Approximate values from a learned model

When amorphous Si₀.₇Y₀.₃O₀.₆₃₆N₀.₈₀₉ is calculated with ML-r2SCAN+rVV10 (remark: a learned potential made the glass), the formation energy is -2.14 eV/atom.

When Ni₃Mo on an amorphous Al₂O₃ substrate, with 2 interfacial O atoms per nm² is calculated with ML-r2SCAN (remark: a learned potential made the glass), the unrelaxed work of separation is 1.93 J/m².

When the (011) surface of CsTlSiS3 (C2/c) (from the bulk band edges) is calculated with ML-HSE06, the ionization energy is 4.95 eV.

When the (0 0 1) surface of HfTi₄N₄ (I4/m) is calculated with ML-r2SCAN, the work function is 2.86 eV.

When Ga in dilute solid solution in Ag (P6₃/mmc) is calculated with ML-r2SCAN, the heat of solution from its element is -0.06 eV.

We ran ML-r2SCAN with hybrid band edges on amorphous Si₂Ta₂O₉ on In₂AsP (remark: a learned potential made the glass; this method failed a lab check) and found that its electron barrier is 2.70 eV.

When the (10-10) surface of Hf4SiN3 (P63/mmc) is calculated with an ML model of the study of adsorption in HSE06 (starting from r2SCAN's structures), the adsorption energy of F by HSE06 is -2.35 eV.

We ran ML-r2SCAN on AlGeO₂N (Cc) and found that its energy of formation is -1.89 eV/atom.